YFe2Te4 in P-3m1 | ML-r2SCAN | energy of formation -0.56 eV/atom
BaS₃(100) (P4̄2₁m)/Mg₃NF₃(100) (Pm3̄m) interface | ML-r2SCAN+rVV10 with HSE06 band edges | valence offset (film less substrate) 0.87 eV
C13H7N3Se in P21 | ML-r2SCAN | shear modulus 4.53 GPa
As(0001) (R3̄m)/GeTe(112̄0) (R3m) stack | ML-r2SCAN+rVV10 (remark: this method failed a lab check) | work of separation 0.34 J/m²
Al₀.₂₅Ga₀.₇₅P₀.₁₈₇₅Sb₀.₈₁₂₅/GaSb₀.₉₃₇₅As₀.₀₆₂₅ heterostructure, strained to In₀.₇₅Al₀.₂₅As (001) | ML-HSE06 with spin–orbit coupling (remark: this method failed a lab check) | hole barrier from the first layer into the second -0.26 eV
Si(111) (Fd3̄m) with a Ni₂In₃(011̄1) (P3̄m1) overlayer | ML-r2SCAN+rVV10 with HSE06 band edges (remark: this method failed a lab check) | electron barrier 0.60 eV
melt-quenched amorphous niobium-selenium-sulfur (20 at.% Nb, 20 at.% Se and 60 at.% S) | ML-r2SCAN+rVV10 (remark: a learned potential made the glass) | density 3.34 g/cm³
ZrTe₂–PtTe₂ monolayer interface | ML-r2SCAN+rVV10 with HSE06 band edges (remark: this method failed a lab check) | electron barrier 0.88 eV
VPd2 on CdTe(001) | ML-r2SCAN with HSE06 band edges (remark: this method failed a lab check) | electron barrier 0.46 eV
a-Al₂O₃ with a crystalline NiRh metal gate | ML-r2SCAN (remark: a learned potential made the glass) | unrelaxed work of separation 1.30 J/m²
CaV₂O₆ in P1̄ | ML-HSE06 | electronic permittivity 3.90
Al₂Zn₂Se₃F₁₆ in I4̄c2 | ML-HSE06 | estimated band gap 4.16 eV
amorphous Zr80Si20 oxynitride with 43% N | ML-r2SCAN+rVV10 (remark: a learned potential made the glass) | Young's modulus 145 GPa
Ag₈NbO₆ in P1̄, neutral oxygen vacancy (V_O), O-rich | ML-r2SCAN | defect formation energy 2.21 eV
HfN(100)–ZrS₃ monolayer interface | ML-r2SCAN+rVV10 with HSE06 band edges (remark: this method failed a lab check) | electron barrier 0.14 eV
Li₄MnI₆F in F4̄3m | ML-HSE06 | estimated band gap 0.00 eV
KSbO₃/CaTiO₃ heterostructure, strained to SrHf₀.₅Ge₀.₅O₃ (001) | an ML model of a dielectric-dependent hybrid with spin–orbit coupling (remark: this method failed a lab check) | hole barrier from the first layer into the second -0.51 eV
double-layer Zr₂LiSe₄ | ML-r2SCAN+rVV10 (remark: this method failed a lab check) | work of separation 0.315 J/m²
Y₃Mg₃PtCu₂ in P6̄2m | ML-r2SCAN | plasma frequency 3.77 eV
InBiO₂ in R3̄m, (0001) surface plane | ML-r2SCAN+rVV10 | work function 3.73 eV
SrY₂In₂ in P4/mbm | ML-r2SCAN (remark: without LO-TO splitting) | top optical phonon 165 cm-1
Ag₅Ru₁₉P₁₂ in P6̄2m | ML-r2SCAN | plasma frequency 2.26 eV
RbCaO₄ in P2/c, neutral rubidium vacancy (V_Rb), Rb-rich | ML-r2SCAN | defect formation energy 3.41 eV
PdCoO₂(011̄2) (R3̄m)/SnO(001) (P4/nmm) stack | ML-r2SCAN+rVV10 (remark: this method failed a lab check) | work of separation 1.04 J/m²
amorphous N58Si32Zr10 oxide | ML-r2SCAN (remark: a learned potential made the glass) | static dielectric constant 6.79
amorphous Ti3Nb75Se22 | ML-r2SCAN with HSE06's shift (remark: a learned potential made the glass; this method failed a lab check) | estimated Tauc gap 2.75 eV
BaGe₀.₅Hf₀.₅O₃/BaZrO₃ heterostructure, strained to GdScO₃ (001) | an ML model of a dielectric-dependent hybrid with spin–orbit coupling (remark: this method failed a lab check) | electron barrier from the first layer into the second -1.28 eV
HfMg₆Sc₆Ir₆Rh₂ in P4̄m2, (0 0 1) surface plane | ML-r2SCAN | work function 3.39 eV
Rh(001)/MgF₂(110) interface | ML-r2SCAN+rVV10 with HSE06 band edges | electron barrier 3.33 eV
Ru(0001) on Si-ended La2SiO5(010) (X1 oxyorthosilicate structure) | ML-r2SCAN+rVV10 with HSE06 band edges | electron barrier 2.34 eV
CaTi₂O₂(PO₄)₂ in P2₁/c, antisite titanium on the calcium sublattice (Ti_Ca) | ML-r2SCAN with HSE06 band edges (remark: further charges may be stable) | transition level above valence band (+1/0) 4.47 eV
melt-quenched amorphous Si₀.₆₂Ca₀.₂₃P₀.₁₅O₁.₈₅ | ML-r2SCAN (remark: a learned potential made the glass) | static dielectric constant 5.77